Estimates, from a fitted model

For each compound: ML-estimated bandgap [eV]; ML-estimated bulk modulus B [gigapascals]
cubic BrSi0.2O0.8 (Fm-3m): 2.72 12.2
Br4Ga: 3.92 8.5
orthorhombic Cs0.98K0.02CuBr3 (cesium potassium copper bromide) (C2221): 1.73 13.8
Au2Ag2Bi2S3Cl8: 1.85 27.2
tetragonal Si0.03Sn0.97O2 (P42/mnm): 3.83 213
Sb2O2.02Se0.98: 1.53 51
Sr0.99Ca0.01I4 (strontium calcium iodide): 2.38 13.6
Ca2H3Cl: 3.39 44.3